Estimates, from a fitted model

For each compound: ML-estimated longitudinal wave velocity [m/s]; ML-estimated thermal conductivity [W/(m K)]; ML-estimated θ_D [kelvin]; ML-estimated atomic volume [Å³]
Mg1.3Ba0.7Si0.44Ge0.55Bi0.01 = 4633 1.5 311 26.2
Os0.97Ga0.03Cl4 = 2452 2.2 145 24.9
ordered YTe0.5S0.5 = 4782 14 295 24.2
CaCo1.14V0.15Cr0.58As2 = 4586 5.9 277 17.39
HfMoS = 5404 17 366 16.67
CrRh0.8Ir0.2 = 5702 28 440 13.33
Sn2Ni3Se2 = 3987 17 254 17.31
Ba0.92Ni4Sb7.6Sn4.4 = 4242 15 264 23.5
BiCoSeO = 3696 3.3 207 17.67
Ba0.42Ni4Sb4.49Sn7.51 = 4189 23 267 22.5
IF (iodine(I) fluoride) = 2218 1.2 138 25.2
Ag2S0.93Se0.07 = 3044 0.28 146 19.29